- amorphous SiO2–HfO2 dielectric stack incorporating a layer of Mo–Po–O with cation fractions of 50% Mo and 50% Po: ML-DFT-r2SCAN (remark: a learned potential made the glass; this method failed a lab check; the HfO2 is largely crystalline) ΔVt -0.794 V
- amorphous SiO2–HfO2 dielectric stack whose Sc–Lu–O interlayer contains 10.9×10¹⁴ cations per square centimetre (50% Sc and 50% Lu): ML-DFT-r2SCAN (remark: a learned potential made the glass; this method failed a lab check; the HfO2 is largely crystalline) ΔVt -0.183 V
- amorphous SiO2–HfO2 dielectric stack incorporating a layer of Sn–Gd–O with cation fractions of 75% Sn and 25% Gd: ML-DFT-r2SCAN (remark: a learned potential made the glass; this method failed a lab check; the HfO2 is largely crystalline) ΔVt -0.120 V
- amorphous SiO2–HfO2 dielectric stack incorporating a layer of Sr–W–O with cation fractions of 75% Sr and 25% W: ML-DFT-r2SCAN (remark: a learned potential made the glass; this method failed a lab check; the HfO2 is largely crystalline) ΔVt -0.915 V
- amorphous SiO2–HfO2 dielectric stack incorporating a layer of Y–Rb–O with cation fractions of 75% Y and 25% Rb: ML-DFT-r2SCAN (remark: a learned potential made the glass; this method failed a lab check; the HfO2 is largely crystalline) ΔVt -0.868 V
- amorphous SiO2/HfO2 with an oxide layer of 50% Sn and 50% La: ML-DFT-r2SCAN (remark: a learned potential made the glass; this method failed a lab check; the HfO2 is largely crystalline) ΔVt -0.365 V
- amorphous SiO2–HfO2 dielectric stack incorporating a layer of Ac–Sr–O with cation fractions of 50% Ac and 50% Sr: ML-DFT-r2SCAN (remark: a learned potential made the glass; this method failed a lab check; the HfO2 is largely crystalline) ΔVt -0.920 V
- amorphous SiO2–HfO2 dielectric stack incorporating a layer of Eu–Y–O with cation fractions of 75% Eu and 25% Y: ML-DFT-r2SCAN (remark: a learned potential made the glass; this method failed a lab check; the HfO2 is largely crystalline) ΔVt -0.404 V